Surrogate-model predictions

* HfO2 (Pca21), lutetium on the hafnium site next to scandium substituting for hafnium: ML-estimated HSE06 (remark: shallow levels aren't counted) energy of the +2/+1 transition below the conduction band bottom 5.67 eV
* 4H-SiC (P63mc), 1NN complex of substitutional Ga on the Si site with the Sn_Si substitutional defect: estimated HSE06 pair binding energy (Ga_Si(0) + Sn_Si(0) → Ga_Si–Sn_Si(0)) 0 eV